# Output of a DFT surrogate for materials that may not exist (not calculations)

We ran ML-r2SCAN meta-GGA on CaFe$_{4}$Si$_{3}$Ni$_{4}$Pt (space group C2/m) and found that its minimum principal-axis bare plasma energy ħω_p,min is 2.52 eV.

When Y3Rh4O2 (space group C2/m) is calculated with ML-r2SCAN meta-GGA, the minimum principal-axis bare plasma energy ħω_p,min is 1.43 eV.

When La8CuIn2 (space group C2/m) is calculated with ML-r2SCAN meta-GGA, the minimum principal-axis bare plasma energy ħω_p,min is 1.93 eV.

We ran ML-r2SCAN meta-GGA on Sr$_{2}$Ag$_{3}$ZnGe$_{4}$ (space group P$\bar{4}$m2) and found that its minimum principal-axis bare plasma energy ħω_p,min is 3.42 eV.

We ran ML-r2SCAN+rVV10 on Y$_{8}$Ge$_{3}$Te$_{4}$S (space group R$\bar{3}$m) and found that its minimum principal-axis bare plasma energy ħω_p,min is 3.05 eV.

We ran ML-r2SCAN meta-GGA on Hf$_{2}$Mg$_{6}$Zn$_{8}$FeCu (space group Pc) and found that its minimum principal-axis bare plasma energy ħω_p,min is 2.52 eV.

We ran ML-r2SCAN meta-GGA on Ta$_{9}$Nb$_{3}$Zn$_{2}$Cr$_{4}$Ge$_{14}$ (space group Pm) and found that its minimum principal-axis bare plasma energy ħω_p,min is 1.65 eV.

When Ca4Ti2N5 (space group P4/mmm) is calculated with ML-r2SCAN meta-GGA, the minimum principal-axis bare plasma energy ħω_p,min is 0.76 eV.

When NiPd2Pt (space group P4mm) is calculated with ML-r2SCAN meta-GGA, the minimum principal-axis bare plasma energy ħω_p,min is 5.76 eV.

When LuZn3B2 (space group P6/mmm) is calculated with ML-r2SCAN meta-GGA, the minimum principal-axis bare plasma energy ħω_p,min is 4.19 eV.

When Ir$_{5}$Mo (space group Cmmm) is calculated with ML-r2SCAN meta-GGA, the minimum principal-axis bare plasma energy ħω_p,min is 5.66 eV.

We ran ML-r2SCAN meta-GGA on CsBi14Pd5Pt7 (space group C2/m) and found that its minimum principal-axis bare plasma energy ħω_p,min is 1.99 eV.